Neural-network predictions for possibly hypothetical materials (not simulated directly):

At the ML-DFT-r2SCAN level, Ba2CoZn4 [I4/mmm] shows a daylight through a 10 nm film of 34.1 %.

At the ML-DFT-r2SCAN level, Ag14 Sn1 Ti1 [#123] shows a daylight through a 10 nm film of 26.3 %.